Within ML-r2SCAN, Ho8Al15Ir5 in C2/c is found to have an elastic constant (C66) of 71.7 GPa. Within ML-r2SCAN+rVV10 shifted to the HSE06 gap, Ho2Se3 in C2/c is found to have a birefringence at 589 nm of 0.074. Within ML-r2SCAN, SrIr2P in I41/amd is found to have an interband ε2 (1.25 eV) of 24.3. Within ML-r2SCAN+rVV10, Zn2TeS in P-4m2 is found to have a density of 5.07 g/cm³.